Output of a DFT surrogate for possibly hypothetical materials:

Calculations on rhombohedral AtBa2O6Rb (space group No. 148) with ML-r2SCAN yield a formation enthalpy of -1.73 eV per atom.